Estimated by a model fitted to DFT

We ran ML-DFT-HSE06 on the complex formed by beryllium at an interstitial site and vanadium at an interstitial site in sinoite (disilicon dinitride oxide) and found that its E_bind (neutral pair from neutral constituents, positive = bound) is 1.2 eV.

When the In_Sn-La_Sn pair in cassiterite (SnO2) is calculated with estimated HSE06 (remark: shallow levels aren't counted), the 0/-1 level relative to the VBM is 0.91 eV.

We ran ML-HSE06 on the +1 state of Au interstitial in rhombohedral YOF and found that its migration energy is 1.31 eV.

We ran surrogate HSE06 on substitutional Ga on the Al sublattice paired with Sn at an Al site in wurtzite AlN and found that its binding energy of the pair in charge state +1 is 0 eV.

We ran ML-estimated r2SCAN on vacancy-mediated Br diffusion in Y3Al5O12 (space group Ia-3d) (garnet, on O's site, paired with a vacancy of O, charge +1) and found that its migration barrier is 3.55 eV.

When a nearest-neighbor pair of substitutional lanthanum on the titanium sublattice and germanium substituting for strontium in tetragonal SrTiO3 is calculated with surrogate HSE06 (remark: shallow levels aren't counted), the transition level above valence band (-1/-3) is 3.37 eV.

We ran estimated HSE06 on Ta replacing a Hf atom beside a Sc atom occupying a Hf site in monoclinic HfO2 (space group P21/c) and found that its association energy for Sc_Hf(0) + Ta_Hf(+1) → Sc_Hf–Ta_Hf(+1) is 0.07 eV.

When a Cu_i interstitial beside Zr on the Ge site in quartz-type GeO2 is calculated with surrogate HSE06, the binding energy (positive if they attract) (Zr_Ge(0) + Cu_i(-1) → Zr_Ge–Cu_i(-1)) is 0.63 eV.

When the nearest-neighbour pair of a single Ga atom replacing Si and the Ga_O substitutional defect in α-quartz SiO2 is calculated with estimated HSE06 (remark: shallow levels aren't counted), the transition level above valence band (+1/0) is 3.15 eV.

When chlorine on the carbon site beside a chlorine atom occupying a carbon site in 3C-SiC is calculated with estimated HSE06, the binding energy (positive if they attract) (Fermi level at the conduction band's bottom) is 0.45 eV.

We ran ML-estimated HSE06 on a pair made of a Pt substitutional and a vanadium substitutional in diamond cubic silicon (remark: shallow levels aren't counted) and found that its (0/-1) CTL above the VBM is 0.78 eV.

We ran surrogate HSE06 on one Mo atom in place of a host Ga atom as a nearest neighbour of interstitial Ni in beta-Ga2O3 (space group C2/m) and found that its binding energy of the +3 complex is -0.8 eV.

We ran ML-r2SCAN on F migration by the vacancy mechanism in ZnTe (space group F-43m) (zinc-blende, on Te's site, paired with a vacancy of Te, charge +1) and found that its hopping barrier for long-range diffusion is 1.93 eV.

We ran estimated HSE06 on a complex of gallium substituting for zirconium and a vacant zirconium site in monoclinic ZrO2 and found that its energy gain upon Ga_Zr(-1) + v_Zr(0) → Ga_Zr–v_Zr(-1) is 0.65 eV.

When Y on Zn's site next to interstitial C in wurtzite ZnO is calculated with estimated HSE06 (remark: shallow levels aren't counted), the +2/+1 ionization level above the VBM is 1.15 eV.

When a Li_Zr substitution paired with Si replacing a Hf atom in HfZrO4 (space group Pc) (an ordered alloy) is calculated with ML-predicted HSE06 (remark: shallow levels aren't counted), the 0/-1 thermodynamic level (from VBM) is 1.22 eV.

We ran estimated r2SCAN on vacancy-mediated Re_Ga (V_Ga partner) in charge state +1 in GaAs (zinc-blende) and found that its migration barrier is 2.39 eV.

When molybdenum on the indium site beside a B_In substitution in bixbyite In2O3 is calculated with ML-HSE06, the charge-neutral pair binding energy is 0.33 eV.

We ran estimated HSE06 on a nearest-neighbor pair of a H_i interstitial and Ag replacing a B atom in c-BN and found that its binding energy (positive if they attract) (Ag_B(0) + H_i(+1) → Ag_B–H_i(+1)) is 1.57 eV.

We ran estimated HSE06 on the 1NN complex of Zr on the Ga sublattice with Cu at an interstitial site in wurtzite GaN (space group P63mc) and found that its pair binding energy at total charge +3 is -0.81 eV.

We ran ML-estimated HSE06 on the first-neighbour pair formed by Fe occupying one Mo site and Mg substituting for Mo in bulk 2H-MoS2 (remark: shallow levels aren't counted) and found that its charge transition level (-1/-2) below the conduction band minimum is 0.74 eV.

When the Sn_Si-Sn_Si complex in beta-Si3N4 (space group P63/m) is calculated with surrogate HSE06 (remark: shallow levels aren't counted), the transition level above valence band (-2/-4) is 4.98 eV.

We ran ML-HSE06 on Sn on Ge's site next to interstitial Na in germanium and found that its binding energy of the neutral pair is 0.04 eV.

We ran surrogate HSE06 on Cl_O bound to a nearest-neighbour O vacancy in charge state +3 in Sc2O3 (space group Ia-3) (bixbyite) and found that its migration enthalpy is 1.88 eV.